# Estimates from a network trained on simulations for real and hypothetical materials (not calculations)

When KMgInP2 (space group No. 12) is calculated with ML-r2SCAN meta-GGA, the slope of E_g versus pressure is 101 meV/GPa.
When Ni2MnSn3(PS4)6 (space group No. 1) is calculated with ML-r²SCAN+U, the slope of E_g versus pressure is -10 meV/GPa.
When Bi7Cu16TaO32 (space group C2) is calculated with ML-r²SCAN+U, the slope of E_g versus pressure is -2 meV/GPa.
When C4H16Al2N2 (space group No. 2) is calculated with ML-r²SCAN+rVV10, the slope of E_g versus pressure is 64 meV/GPa.
When ZrVO4F (space group P2221) is calculated with ML-r2SCAN meta-GGA, the slope of E_g versus pressure is 11 meV/GPa.
When Gd3Bi5O12 (space group No. 230) is calculated with ML-r2SCAN meta-GGA, the slope of E_g versus pressure is -23 meV/GPa.
When BiCS2 (space group Pm) is calculated with ML-r2SCAN meta-GGA, the slope of E_g versus pressure is -81 meV/GPa.
When BaV(CaO3)2 (space group R-3) is calculated with ML-r²SCAN+U, the slope of E_g versus pressure is 1 meV/GPa.
When Sr2CaSnTe4 (space group P2/m) is calculated with ML-r²SCAN+rVV10, the slope of E_g versus pressure is -67 meV/GPa.
When CaHfN2 (space group No. 141) is calculated with ML-r²SCAN+rVV10, the slope of E_g versus pressure is -14 meV/GPa.
We ran ML-r²SCAN+rVV10 on Sr2ZnSbAs (space group P21/m) and found that its slope of E_g versus pressure is -43 meV/GPa.
When Ag2SnCaS4 (space group No. 31) is calculated with ML-r2SCAN meta-GGA, the slope of E_g versus pressure is 23 meV/GPa.
When SrSe2 (space group No. 140) is calculated with ML-r²SCAN+rVV10, the slope of E_g versus pressure is -11 meV/GPa.
We ran ML-r2SCAN meta-GGA on Ca2BeH2F4 (space group No. 121) and found that its slope of E_g versus pressure is 21 meV/GPa.
We ran ML-r²SCAN+U on MgNiGe2O6 (space group No. 15) and found that its slope of E_g versus pressure is 7 meV/GPa.
We ran ML-r²SCAN+rVV10 on Ca2AlTe6P3 (space group No. 14) and found that its slope of E_g versus pressure is -30 meV/GPa.